Estimated by a model fitted to DFT

hexagonal Ti3Se4(10-10)/hexagonal NbB2(11-20) interface by ML-r2SCAN+rVV10 → work of separation W_sep 2 J/m^2
Pnma IrSi(101) on Pm-3m TmTl(100) by ML-r2SCAN+rVV10 → work of separation W_sep 3.6 J/m^2
Ag(001)/orthorhombic perovskite-type CaSnO3(001) interface by ML-r2SCAN+rVV10 (remark: this method failed a lab check: a work of adhesion's change between two substrates) → work of separation W_sep 1 J/m^2
bcc Cs(111)/MAX-phase Ti2AlN(0001) interface by ML-r2SCAN+rVV10 → work of separation W_sep 0.7 J/m^2
cubic YMg(110)/chalcopyrite ZnSnSb2(110) interface by ML-r2SCAN+rVV10 (remark: this method failed a lab check: work of separation) → work of separation W_sep 1.9 J/m^2
hexagonal YGa2(10-11)/cubic Mg3NF3(100) interface by ML-r2SCAN+rVV10 (remark: this method failed a lab check: work of separation) → work of separation W_sep 0.8 J/m^2
B2 ErMg(111)/hexagonal SrPd5(10-10) interface by ML-r2SCAN+rVV10 → work of separation W_sep 4.2 J/m^2
rhombohedral Y2C(0001)/orthorhombic SrCaGe(001) interface by ML-r2SCAN+rVV10 (remark: this method failed a lab check: work of separation) → work of separation W_sep 1.2 J/m^2
cubic LaRh2(111)/tetragonal MgH2(101) interface by ML-r2SCAN+rVV10 (remark: this method failed a lab check: work of separation) → work of separation W_sep 1.8 J/m^2
orthorhombic NiSi(001)/tetragonal MoO2(101) interface by ML-r2SCAN+rVV10 → work of separation W_sep 2.4 J/m^2
Mg(0001)/antifluorite-type Li2O(111) interface by ML-r2SCAN+rVV10 (remark: this method failed a lab check: a work of adhesion's change between two substrates) → work of separation W_sep 0.3 J/m^2
tetragonal Sn(101)/orthorhombic Cu2GeTe3(010) interface by ML-r2SCAN+rVV10 → work of separation W_sep 0.6 J/m^2